Dy(10-10) (P6_3/mmc)/In2Ge2O7(110) (C2/m) interface by ML-r2SCAN+rVV10 with HSE06 band edges (remark: this method failed a lab check; 4f levels left out) → electron barrier -0.31 eV